Approximate values from a learned model for possibly hypothetical materials (not first-principles results)

Formula & Space group & System & Functional & Remark & Result \\
\hline
FeNO$_{4}$ & #13 & (010) slab, from the bulk band edges & ML-r2SCAN+U & - & E$_{vac}$ − E$_{VBM}$ 8.19 eV \\
disodium calcium diphosphate & #2 & Ca self-interstitial, in the growth limit that most favours this defect & ML-r2SCAN with HSE06 band edges & further charges may be stable & formation energy ΔE$_{f}$ with the Fermi level at the center of the bandgap 2.61 eV \\
Na8ZrPtO8 & R-3 & (0001) surface, from the bulk band edges & ML-r2SCAN & - & E$_{vac}$ − E$_{VBM}$ 2.26 eV \\
film of Nb$_{2}$Se(100) on Ce$_{2}$N$_{2}$Se(01$\bar{1}$1) & - & - & ML-r2SCAN+rVV10 with HSE06 band edges & this method failed a lab check & barrier height Φ$_{Bn}$ 0.52 eV \\
CaV2O6 & P-31m & (11-22) surface, from the bulk band edges & ML-r2SCAN & - & E$_{vac}$ − E$_{VBM}$ 7.55 eV \\
amorphous Ca0.7Mg0.3O1 on 4H-SiC & - & - & ML-r2SCAN with hybrid band edges & a learned potential made the glass; this method failed a lab check & conduction band offset (Ca$_{0.7}$Mg$_{0.3}$O$_{1}$ relative to 4H-SiC) -0.46 eV \\
Sc$_{3}$Cu$_{4}$ & #148 & - & ML-r2SCAN & - & K$_{0}$ 98 GPa \\
amorphous arsenic-selenium (41 at.% As and 59 at.% Se) & - & - & ML-r2SCAN+D3 & a learned potential made the glass & predicted electronic gap not counting tail states 1.69 eV \\
Sc$_{2}$RuGa$_{3}$ & #166 & - & ML-r2SCAN & - & bare plasma frequency ω$_{pl}$ 4.16 eV \\
amorphous Ir56Ti32Y12 oxide & - & - & ML-r2SCAN+rVV10 & a learned potential made the glass & modulus of elasticity 99 GPa \\
metallic silver & #139 & copper dissolved at low concentration & ML-r2SCAN & - & enthalpy of solution from the pure element 0.41 eV \\
GdCuO$_{3}$ & #62 & - & ML-r2SCANh & - & ε$_{inf}$ 7.10 \\